Estimates, from a fitted model

For each compound: ML-estimated elastic constant C33 [GPa]; ML-estimated formation enthalpy [eV/at.]; ML-estimated compression modulus [gigapascals]; ML-estimated volume per atom [Å³]; ML-estimated thermal conductivity [W/(m K)]
Rb₆CaO₄ = 61, -1.56, 32.0, 23.4, 1.11
CoNbBa₃O₇ = 182, -2.82, 105, 15.11, 1.23
Pt2S3 = 55, -0.36, 65, 17.90, 26.5
Al₂ZrS₅ = 120, -1.54, 62, 19.81, 2.14
KTl₀.₆Pb₀.₄ = 30.3, -0.26, 15.7, 38.0, 0.58
Ru5SiB2 = 421, -0.34, 294, 11.53, 14.1
Yb₂SSe₂ = 107, -1.99, 71, 24.1, 1.76
NaLiO₄Se = 87, -1.61, 38.0, 13.01, 1.98
Au₃Er (space group P6₃/mmc, #194) = 175, -0.68, 117, 18.95, 37.5
Nd₀.₈₅Ho₀.₁₅ (space group P6₃/mmc, #194) = 62, -0.05, 33.5, 33.5, 9.7
AlLaTeO₆ = 195, -2.69, 139, 12.86, 5.4
Ga₂Mo = 291, -0.17, 148, 15.43, 14.8
In₀.₉₅Mg₀.₀₅ = 58, -0.04, 40.9, 26.1, 37.8
Co₂DyC₂N = 326, -0.43, 196, 11.19, 11.3
CdBr₂F₈ = 30.9, -1.28, 15.8, 16.28, 0.87
Sn₂H₆Se = 18.1, 0.07, 9.2, 16.97, 3.35